Predictions of a model fitted to DFT for real and hypothetical materials:

the interface of Ca$_{0.5}$Pb$_{0.5}$TiO$_{3}$ with Ca$_{0.5}$Pb$_{0.5}$ZrO$_{3}$, pseudomorphic on La$_{0.5}$Y$_{0.5}$ScO$_{3}$(001) was studied in an ML model of a dielectric-dependent hybrid with spin–orbit coupling (remark: this method failed a lab check), where its valence-band edge of Ca$_{0.5}$Pb$_{0.5}$TiO$_{3}$ above that of Ca$_{0.5}$Pb$_{0.5}$ZrO$_{3}$ equals 0.09 eV.
the In(101)/Ti-terminated tetragonal perovskite-structured PbTiO$_{3}$(100) interface was studied in ML-r2SCAN+rVV10 with HSE06 band edges, where its φ$_{Bn}$ equals 0.61 eV.
BaMg$_{2}$P$_{2}$(10-11) with a CoB(110) overlayer was studied in ML-r2SCAN+rVV10 (remark: this method failed a lab check), where its work of separation equals 1.72 J/m^2.
Within ML-DFT (r2SCAN), Sr$_{8}$Nb$_{5}$VNiO$_{24}$ (C2/c) is found to have a formation energy per atom of -3.10 eV/atom.
Within ML-r2SCAN+rVV10 with HSE06 band edges, MoO$_{3}$(100) contacted by PtSi(100) (remark: this method failed a lab check) is found to have a φ$_{Bn}$ of 0.24 eV.
ordered Hg$_{0.75}$Zn$_{0.25}$Te (P3m1) was studied in ML-r2SCAN+rVV10, where its modulus of rigidity (G) equals 14.7 GPa.
Within ML-r2SCAN+rVV10, a-Sn-In-Mg-Si-O (cation ratio Sn:In:Mg:Si = 30:29:27:14) (remark: a learned potential made the glass) is found to have an energy of formation of -2.21 eV/atom.
RbBa2PaO5 (Immm) was studied in ML-DFT (r2SCAN) (remark: without LO-TO splitting), where its highest optical phonon frequency at Γ equals 646 cm^-1.
Si0.8125Ge0.0625Sn0.125/Si0.875Ge0.125 on Si0.75Ge0.25(001) was studied in ML-HSE06 with spin–orbit coupling (remark: this method failed a lab check), where its valence-band edge of Si$_{0.8125}$Ge$_{0.0625}$Sn$_{0.125}$ above that of Si$_{0.875}$Ge$_{0.125}$ equals 0.37 eV.
a-Al$_{2}$O$_{3}$ with a Mo$_{3}$Ba metal gate was studied in ML-DFT (r2SCAN) (remark: a learned potential made the glass; this method failed a lab check), where its effective work function equals 3.32 eV.
Within an ML model of a dielectric-dependent hybrid with spin–orbit coupling, the interface of β-(In$_{0.125}$Ga$_{0.875}$)$_{2}$O$_{3}$ with β-(Al$_{0.75}$Ga$_{0.25}$)$_{2}$O$_{3}$, pseudomorphic on β-Ga$_{2}$O$_{3}$(001) (remark: this method failed a lab check) is found to have a valence-band edge of β-In$_{0.25}$Ga$_{1.75}$O$_{3}$ above that of β-Al$_{1.5}$Ga$_{0.5}$O$_{3}$ of 0.28 eV.
Interstitial Al in PdSiS3 (C2/m) was studied in an ML model of the study of a defect (r2SCAN+rVV10, against HSE06's band edges) (remark: further charges may be stable), where its ΔH$_{f}$ of the defect at E$_{F}$ = E$_{VBM}$ + E$_{g}$/2 in its most favorable growth limit equals 2.83 eV.
Within ML-r2SCAN+rVV10 with HSE06 band edges, I-42d CuInS2(101) on R-3m RbLuS2(10-11), fit 3 is found to have a valence-band edge of CuInS$_{2}$ above that of RbLuS$_{2}$ of 0.65 eV.
Al2CuVO7 (P-1) was studied in ML-r2SCAN+U, where its formation energy per atom equals -2.39 eV/atom.
The (001) face of Sn$_{5}$BiTe$_{4}$ (I4/mmm) was studied in ML-r2SCAN+rVV10, where its work function φ equals 4.31 eV.
Within ML-r2SCAN+rVV10, amorphous antimony-sulfur (39 at.% Sb and 61 at.% S) (remark: a learned potential made the glass) is found to have a density of 4.01 g/cm3.